Estimates, from a fitted model

Columns: ML-estimated formation energy [eV/atom]; ML-estimated coefficient of thermal expansion [10⁻⁶/K]; ML-estimated atomic volume [Å³]
IOSb, -0.9 22.7 25
F₉GeH₃K₂Sr₃, -2.9 24.5 14.9
BiSe₀.₅₈S₀.₄₂I, -0.38 21.7 31
Ag₂BaGe₅, -0.23 16.7 22
InPt (P2₁/m, No. 11), -0.56 11.5 18.8
Ag₆GeO₈Se, -0.68 13.5 14.3
AgSn₄, -0.02 21.3 25
Ag₂BeNa₂Te₃, -0.54 24.0 26